C₁₈H₁₀F₂O₂S₂ (space group P1̄); ML-r2SCAN+rVV10 shifted to the HSE06 gap; refractive index in the long-wavelength limit 1.9
Y₂DyO₄I (space group P4/mmm); ML-r2SCAN; total integrated IR intensity 6302 km/mol
NbSi3TcNi (space group P2/c); ML-r2SCAN; transport spin polarization P_t 5 %
ZrMgAs (space group P4/nmm); ML-r2SCAN; lowest plasma frequency ω_p 0.8 eV
Ba₂SbF (space group I4̄2d); ML-r2SCAN; volume per atom 35 Å^3/atom
RuAg₁₅MgLi₃ (space group P4₂/n); ML-r2SCAN; reflectivity at the dip 64 %
PtNiYGe₂ (space group I4̄m2); ML-r2SCAN; Im ε_inter at ħω = 1 eV 23
Cu₅FeSe (space group Pm3̄m); ML-r2SCAN; largest local spin moment inside an integration sphere 3.0 μB
Pr₂S₃O₁₂ (space group R3̄c); ML-HSE06; electronic polarizability volume 23 Å³ per formula unit
AlPd₃Cu₂ (space group R3̄m); ML-r2SCAN; lowest plasma frequency ω_p 5.1 eV
Y12CoSi12Ni4Ag7 (space group I4/mmm); ML-r2SCAN; elastic stiffness C13 63 GPa
MnFeFr₂H₆ (space group P3̄m1); ML-r2SCAN shifted to the HSE06 gap; refractive index in the long-wavelength limit 2.0
RbCs₂BF₆ (space group C2/m); ML-r2SCAN shifted to the HSE06 gap; ideal solar cell efficiency η (thickness L = 0.5 μm, direct absorption) 0 %
TiVAs₂O₈ (space group P1); ML-r2SCAN+U shifted to the HSE06 gap; predicted excess of the optical onset over the energy gap 0.05 eV
ZnTi4N3 (space group Cmcm); ML-r2SCAN; tensile modulus 335 GPa
Ni₂LaGe₂ (space group I4/mmm); ML-r2SCAN; Im ε_inter at ħω = 0.75 eV 25